Within ML-HSE06, Gd on Sr's site in Sr2AlGeN (P21/m) (remark: further charges may be stable; 4f levels left out) is found to have a (+1/0) defect level above the top of the valence band of 0.6 eV.
Within ML-r2SCAN, Sr2ThGe4O12 (Cmc21) is found to have an isotope-pure κph at T = 300 K, averaged over directions (BTE, r2SCAN) of 1.6 W/m·K.
Ba3Mg2O4F2 (I4/mmm) was studied in ML-r2SCAN, where its electron effective mass m* equals 0.6 m0.
Within ML-r2SCAN, Sn and V on each other's sites in V3Sn (Pm-3n) (charge: 0) is found to have a total energy change on exchanging the positions of two nearby atoms of 1.7 eV.
Within ML-r2SCAN+rVV10, RuAl(110) on Ti-ended Ti3AlC2(0001) (312 MAX structure) (remark: this method failed a lab check) is found to have an ideal work of separation (W_sep) of 5.0 J/m2.
largely disordered LuPt on amorphous HfO2 with 2 O/nm² between them was studied in ML-r2SCAN (remark: a learned potential made the glass), where its unrelaxed W_sep equals 4.0 J/m2.
Within ML-r2SCAN, the (114) surface of BaFe2B2 (I4/mmm) is found to have a work function Φ of 2.6 eV.
Within ML-r2SCAN, ThMo6Se8 (P2_1/m) is found to have a formation energy of -0.8 eV/atom.
Within ML-r2SCAN, NaAuC2 (P4/mmm) (at 300 K) is found to have a phonon thermal conductivity of the isotopically pure crystal of 11 W/m·K.
Fm-3m MgO(100) on I-42d ZnSnP2(110) was studied in ML-r2SCAN+rVV10 with HSE06 band edges, where its barrier height for holes going from MgO to ZnSnP2 equals -1.3 eV.
Within ML-r2SCAN, VNiAl2 (I-4m2) is found to have a formation energy of -0.4 eV/atom.
Within ML-r2SCAN+rVV10, melt-quenched amorphous Ta0.64Zr0.3Al0.06Ox (remark: a learned potential made the glass) is found to have an E of 104 GPa.
face-centered cubic Ag(100) on top of anti-Ruddlesden-Popper Ca4P2O(110) was studied in ML-r2SCAN+rVV10 (remark: this method failed a lab check), where its separation work equals 1.0 J/m2.
ordered Mg0.6Zn0.4Be2N2 (C222_1) was studied in ML-r2SCAN (remark: without LO-TO splitting), where its ω_max(Γ) equals 943 cm^-1.
KTaO3/AgSbO3 on NdScO3(001) was studied in an ML model of a dielectric-dependent hybrid with spin–orbit coupling (remark: this method failed a lab check), where its barrier height for holes going from KTaO3 to AgSbO3 equals -0.8 eV.
cubic CdSe(110) covered by chalcopyrite AgAlTe2(101) was studied in ML-r2SCAN+rVV10 with HSE06 band edges, where its barrier height for holes going from AgAlTe2 to CdSe equals 0.6 eV.